- Sn-terminated Ti₂SnC (0001)/Ru (0001) interface: ML-r²SCAN+rVV10 (remark: this method failed a lab check) work of separation 3.6 J/m^2
- Ir(111) on IrO2(110) (rutile structure): ML-r²SCAN+rVV10 (remark: this method failed a lab check) work of separation 2.4 J/m^2
- ZnO (11−20)/Pd (111) interface: ML-r²SCAN+rVV10 (remark: this method failed a lab check) work of separation 1.6 J/m^2
- V₂O₅ (001)/La (111) interface: ML-r²SCAN+rVV10 (remark: this method failed a lab check) work of separation 4.1 J/m^2
- HfGeO₄ (001)/Ga (010) interface: ML-r²SCAN+rVV10 (remark: this method failed a lab check) work of separation 0.8 J/m^2
- Ni₂B (101)/CuAu (101) interface: ML-r²SCAN+rVV10 (remark: this method failed a lab check) work of separation 3.2 J/m^2
- Y₂SiO₅ (001)/CoAl (110) interface: ML-r²SCAN+rVV10 (remark: this method failed a lab check) work of separation 1.1 J/m^2
- Cu3Au(111) on NiGe(210) (MnP structure): ML-r²SCAN+rVV10 (remark: this method failed a lab check) work of separation 2.4 J/m^2
- Pt3Sn(111) on C(0001) (graphite structure): ML-r²SCAN+rVV10 (remark: this method failed a lab check) work of separation 0.5 J/m^2
- Bi(0001) on LaAlO3(11−20) (rhombohedral perovskite structure): ML-r²SCAN+rVV10 (remark: this method failed a lab check) work of separation 0.4 J/m^2
- V-terminated VB₂ (0001)/Pt (001) interface: ML-r²SCAN+rVV10 (remark: this method failed a lab check) work of separation 6.1 J/m^2
- InTaO₄ (−111)/Tl (0001) interface: ML-r²SCAN+rVV10 (remark: this method failed a lab check) work of separation 0.6 J/m^2
- SrMoO₄ (112)/Ag (001) interface: ML-r²SCAN+rVV10 (remark: this method failed a lab check) work of separation 0.6 J/m^2
- LaScO₃ (001)/Al (001) interface: ML-r²SCAN+rVV10 (remark: this method failed a lab check) work of separation 1.4 J/m^2
- InTaO₄ (−111)/Ga (010) interface: ML-r²SCAN+rVV10 (remark: this method failed a lab check) work of separation 1.1 J/m^2
- Ta₂B (101)/Ru (0001) interface: ML-r²SCAN+rVV10 (remark: this method failed a lab check) work of separation 5.3 J/m^2